Machine-learning estimates, not calculations

I4/mmm TaNi2(001) on Pa-3 PdSb2(100) / ML-predicted r²SCAN+rVV10 / work of separation: 2.84 J/m²
PbI2(0001) with a Ti2AlC(0001) overlayer / ML-predicted r²SCAN+rVV10 (remark: this method failed a lab check: work of separation) / work of separation: 1.47 J/m²